compound, functional, remark, mass per unit volume [g/cm^3]
Ni61Hf22Co17 metallic glass, ML-r2SCAN, a learned potential made the glass, 11.09
amorphous 84.5ZnO·7In2O3·8.6SiO2, ML-r2SCAN+rVV10, a learned potential made the glass, 5.48
amorphous 37.9Ta2O5·62.1TeO2, ML-r2SCAN+rVV10, a learned potential made the glass, 6.59
a-Ge4As22S74, ML-r2SCAN+rVV10, a learned potential made the glass, 2.65
amorphous Al79La21 oxide, ML-r2SCAN+rVV10, a learned potential made the glass, 4.01
a-Ge60Te40, ML-r2SCAN+rVV10, a learned potential made the glass, 5.46
a-Sb38Se43S19, ML-r2SCAN+rVV10, a learned potential made the glass, 4.87
amorphous Al51Si26Mg23 oxide, ML-r2SCAN+rVV10, a learned potential made the glass, 2.88
Ti57Ba36B7 metallic glass, ML-r2SCAN, a learned potential made the glass, 4.28
a-In71Se29, ML-r2SCAN+rVV10, a learned potential made the glass, 6.16
amorphous 47SiO2·47HfO2·6SrO, ML-r2SCAN+rVV10, a learned potential made the glass, 5.55
amorphous Co59As27B14, ML-r2SCAN, a learned potential made the glass, 7.72
amorphous 41.9In2O3·45SiO2·13.2Ga2O3, ML-r2SCAN+rVV10, a learned potential made the glass, 5.27
Ca71Al20Mg9 metallic glass, ML-r2SCAN, a learned potential made the glass, 2.05
a-Ge0.76Si0.2Ti0.04O0.8N0.8, ML-r2SCAN+rVV10, a learned potential made the glass, 4.17
Mo61Co33Nb6 metallic glass, ML-r2SCAN, a learned potential made the glass, 9.72
amorphous 62Ga2O3·34.7SiO2·3.3B2O3, ML-r2SCAN+rVV10, a learned potential made the glass, 4.34
amorphous 79.5SiO2·13.6La2O3·6.8ZrO2, ML-r2SCAN+rVV10, a learned potential made the glass, 3.58
a-Hf0.9W0.1O0.922N0.785, ML-r2SCAN+rVV10, a learned potential made the glass, 9.83
a-Ge26Te53Se21, ML-r2SCAN+rVV10, a learned potential made the glass, 5.07
amorphous Cu46Si31B23 oxynitride with 5% N, ML-r2SCAN+rVV10, a learned potential made the glass, 3.40
Mo64P36 metallic glass, ML-r2SCAN, a learned potential made the glass, 8.11
amorphous Hf56Zr31La13 oxynitride with 31% N, ML-r2SCAN+rVV10, a learned potential made the glass, 7.99
amorphous Sr90Al10 oxide, ML-r2SCAN+rVV10, a learned potential made the glass, 4.33
amorphous As55Zr26Ca13Al6 oxide, ML-r2SCAN+rVV10, a learned potential made the glass, 4.29
amorphous 50ZnO·33.7ZrO2·16.3B2O3, ML-r2SCAN+rVV10, a learned potential made the glass, 4.72
amorphous Ag36Si64, ML-r2SCAN+rVV10, a learned potential made the glass, 5.60
amorphous Ge6Se50Te44, ML-r2SCAN+rVV10, a learned potential made the glass, 5.02
amorphous 34.6La2O3·46.2MgO·19.2Ta2O5, ML-r2SCAN+rVV10, a learned potential made the glass, 6.34
a-Si0.57Ti0.43O0.959N0.694, ML-r2SCAN+rVV10, a learned potential made the glass, 3.26
amorphous Al45Mg33B22 oxynitride with 25% N, ML-r2SCAN+rVV10, a learned potential made the glass, 2.82
Fe50Na27Co23 metallic glass, ML-r2SCAN, a learned potential made the glass, 5.19